Crystal, Space group, Case, Method, Remark, Result
amorphous Si₀.₂₃As₀.₀₄Se₀.₇₃, -, -, ML-r2SCAN+rVV10, a learned potential made the glass, mass density 3.56 g/cm^3
silicon diselenide, Ibam, "substitutional K impurity at the Si site, in the growth regime where the defect forms most readily", ML-r2SCAN+rVV10 with HSE06 band edges, further charges may be stable, ΔHf (EF = E_VBM + Eg/2) 2.90 eV
Cu1 P2 S6 V1, P1, -, ML-r2SCAN+rVV10, -, CBM effective mass 8.3 m0
EuAuSn, P63/mmc, "neutral Au vacancy, Au-rich", ML-r2SCAN, -, formation enthalpy 1.45 eV
LaAg₄ intermetallic, I4/mmm, (112) slab, an ML model of the study of adsorption in HSE06+D4 (starting from r2SCAN's structures), -, E_ads(H) from HSE06+D4 -0.39 eV
amorphous La₀.₃₆Hf₀.₂₇Zn₀.₂₂Nb₀.₁₅O₁.₆₈, -, -, ML-r2SCAN with HSE06's shift, a learned potential made the glass; this method failed a lab check, predicted Eg (Tauc) 4.59 eV
"amorphous silicon aluminum oxynitride (Al/(Si+Al) = 0.32, N/(N+O) = 0.81)", -, -, ML-r2SCAN+rVV10, a learned potential made the glass, energy of formation from the elements -1.48 eV/atom
La₃Y₂In₁₅Rh₅ intermetallic, P1̄, -, ML-r2SCAN, -, intrinsic resistivity at 300 K 57 μΩ-cm